Machine-learning estimates, not calculations

cuprite (red copper oxide), Ni in an interstitial position paired with Cd at the Cu position | ML-predicted HSE06 (remark: shallow levels aren't counted) | (0/-1) level's depth below the conduction band minimum 0.1 eV
m-zirconium(IV) oxide, Ti at the Zr position paired with Se at the O position | ML-predicted HSE06 (remark: shallow levels aren't counted) | (0/-1) level's depth below the conduction band minimum 1.43 eV
AlN (aluminium nitride), N self-interstitial paired with Fe at the Al position | surrogate HSE06 (remark: shallow levels aren't counted) | (+2/+1) level's depth below the conduction band minimum 5.09 eV
BN [F-43m], Sr on B's site next to a vacancy of B | ML-predicted HSE06 (remark: shallow levels aren't counted) | (0/-1) level's depth below the conduction band minimum 3.7 eV
zinc-blende ZnS [F-43m], Zr on Zn's site next to interstitial N | ML-estimated HSE06 (remark: shallow levels aren't counted) | (+2/+1) level's depth below the conduction band minimum 3.17 eV
wurtzite beryllium monoxide [#186], C in an interstitial position paired with Br at the O position | ML-predicted HSE06 (remark: shallow levels aren't counted) | (+3/+2) level's depth below the conduction band minimum 6.9 eV
zinc blende SiGe [#216], vacancy on the Si sublattice paired with N at the Si position, ordered mixed crystal | ML-estimated HSE06 (remark: shallow levels aren't counted) | (-2/-3) level's depth below the conduction band minimum 0.01 eV
4H-carborundum, Co at the C position paired with Bi at the Si position | surrogate HSE06 (remark: shallow levels aren't counted) | (+2/+1) level's depth below the conduction band minimum 2.28 eV
GaAs (gallium monoarsenide), Y at the Ga position paired with Si at the As position | surrogate HSE06 (remark: shallow levels aren't counted) | (0/-1) level's depth below the conduction band minimum 1.11 eV
cubic calcium difluoride, Ti at the Ca position paired with Cd at the Ca position | estimated HSE06 (remark: shallow levels aren't counted) | (+2/+1) level's depth below the conduction band minimum 5.17 eV
beta-Ga2O3 [C2/m], Be on Ga's site next to interstitial O | ML-estimated HSE06 (remark: shallow levels aren't counted) | (0/-1) level's depth below the conduction band minimum 1.96 eV
Si (elemental silicon), Mn in an interstitial position paired with a substitutional In impurity | estimated HSE06 (remark: shallow levels aren't counted) | (+1/0) level's depth below the conduction band minimum 0.3 eV
HfZrO₄ (hafnium zirconate) [#7], S at the O position paired with Ge at the Zr position, ordered mixed crystal | ML-predicted HSE06 (remark: shallow levels aren't counted) | (+4/+2) level's depth below the conduction band minimum 3.78 eV
2H-moly disulfide, S antisite on the Mo site paired with Al at the Mo position | estimated HSE06 (remark: shallow levels aren't counted) | (-1/-2) level's depth below the conduction band minimum 0.97 eV
monoclinic hafnium(IV) oxide [#14], N in an interstitial position paired with Re at the Hf position | ML-estimated HSE06 (remark: shallow levels aren't counted) | (+1/0) level's depth below the conduction band minimum 2.93 eV